Surrogate-model predictions

- polar orthorhombic HfO2, selenium replacing an oxygen atom paired with interstitial oxygen: ML-predicted HSE06 energy lowering upon pairing, Se_O(+2) + O_i(0) → Se_O–O_i(+2) 2 eV